Please note that all values here are machine-learned estimates of the indicated method's results, not actual calculations or measurements. Some random noise has been added.

Modelling diamond cubic Si (Fd-3m) containing an extra S atom between lattice sites attached to the In4V complex (remark: all defects neutral) with ML-DFT-HSE06, one finds that the incremental interstitial binding energy is 3.6 eV.
For the complex binding energy (neutral defects, positive if bound) of a vacancy of Al next to Br on O's site in rhombohedral LaAlO3 (R-3c), ML-DFT-HSE06 yields 6.5 eV.
With exchange and correlation described by ML-r2SCAN+rVV10, the film-substrate work of separation (including relaxation, with the impurity remaining on the surface where it is more stable) for TiN(001)/Ti-terminated Ti3AlC2(0001) with 1.1e15 atoms/cm² of Al between film and substrate (remark: this method has passed no lab check, and failed one on pairs that react) is 1.9 J m⁻².
The ML-DFT-HSE06 functional places the association energy (energy cost of separating the pair) for neutral pair from neutral constituents for a Sr-vacancy complex (VGe–SrGe) in α-germanium at 3.3 eV.
The ML-DFT-HSE06 result for the interstitial trapping energy of the complex formed when interstitial B joins a monovacancy with four Bi substituted in its first shell in Si-I (remark: all defects neutral) is 2.5 eV.
As for the CoAl(110)/rutile-type TiO2(101) interface with 8.0 O atoms per square nanometre (remark: not checked against measurements), the work of separation (relaxed, with the impurity staying on whichever surface gives the lower energy) with ML-DFT-r2SCAN comes out at about 1.01 J m⁻².
Next is interstitial Mo added to a vacant site bordered by two Al in substitutional positions in Si-I, where ML-DFT-HSE06 puts the incremental binding energy (separate cluster and interstitial minus the combined complex, all neutral) at 2.4 eV.
The segregation energy (dopant energy at the best interface site minus that inside the semiconductor) that ML-DFT-r2SCAN assigns to the Mo_i defect at the junction of Sb and SiGe(100) (remark: an idealized interface) is -1.4 eV.
Density functional theory with ML-DFT-HSE06 puts the binding energy (positive if they attract) (between neutral defects) for Co on Ca's site next to N on F's site in CaF2 (Fm-3m) at about 6.6 eV.
In this work, the binding energy (positive if they attract) (between neutral defects) for a substitutional Br impurity at the Ge site next to a substitutional Re impurity at the Si site in zinc-blende Si₀.₅Ge₀.₅ (modeled as an ordered alloy) at the ML-DFT-HSE06 level is 1.9 eV.
This section concerns a Zn–H defect pair (Znᵢ–Hᵢ) in zincblende SiGe (ordered alloy structure), whose binding energy (positive if they attract) (between neutral defects) in ML-DFT-HSE06 is about 1.3 eV.
Q: What is the ML-DFT-HSE06 binding energy (positive if they attract) (between neutral defects) for the (Sc_Si + Al_i) complex in zinc-blende SiGe (alloy in an ordered configuration)? A: 3.2 eV.
The ML-DFT-r2SCAN prediction for the interface segregation energy (lowest-energy interface site minus semiconductor bulk site) of Mo3Si on Si(110) with the Sc_i defect at the interface (remark: an idealized interface) is -2.5 eV.
If you need the work of separation (relaxed, with the impurity staying on whichever surface gives the lower energy) for the interface between Cr(110) and MgO(110) containing B at a dose of 1.3e15 cm^-2 (remark: not checked against measurements), ML-DFT-r2SCAN gives 2.3 J m⁻².
ML-r2SCAN+rVV10 puts the relaxed adhesion energy (work per area to split the interface, minimized over which surface keeps the impurity) for an interface holding 7.0 atoms/nm² of Cl between NiAl(110) and LiAlO2(100) (remark: this method failed a lab check: a work of adhesion's change between two substrates) at 0.4 J m⁻².
